Machine-learning estimates, not calculations

Formula, Symmetry, Case, Theory, Remark, Result
gallium nitride, -, Nᵢ-Niᵢ pair, surrogate DFT-HSE06, -, binding energy of the complex for (Nᵢ–Niᵢ)⁺² formed from Nᵢ⁺¹ + Niᵢ⁺¹ (positive = bound) -0.13 eV
monoclinic hafnia, P2₁/c, F_O-Cuᵢ pair, ML-predicted DFT-HSE06, -, binding energy of the complex for (F_O–Cuᵢ)⁻² formed from F_O⁻¹ + Cuᵢ⁻¹ (positive = bound) 1.06 eV
cadmium telluride, -, As_Te-Ti_Cd pair, estimated DFT-HSE06, -, binding energy of the complex for neutral pair from neutral constituents (positive = bound) 1.26 eV
gallium phosphide, -, Be_Ga-Ca_Ga pair, surrogate DFT-HSE06, -, binding energy of the complex for neutral pair from neutral constituents (positive = bound) 0.28 eV
magnesium oxide, -, Sr_Mg-Ti_Mg pair, surrogate DFT-HSE06, shallow levels aren't counted, trap level E_t − E_v (0/+1) 4.9 eV
HfZrO4, Pc, "interstitial K next to interstitial O, an ordered alloy", surrogate DFT-HSE06, -, binding energy of the complex for (Kᵢ–Oᵢ)⁻³ formed from Kᵢ⁻¹ + Oᵢ⁻² (positive = bound) 0.48 eV
theta-aluminum oxide, -, Hf_Al-W_Al pair, ML-DFT-HSE06, -, binding energy of the complex for E_F at midgap (positive = bound) -0.33 eV
aluminum nitride, -, Fe_Al-Mn_Al pair, ML-estimated DFT-HSE06, shallow levels aren't counted, trap level E_t − E_v (−1/0) 2.24 eV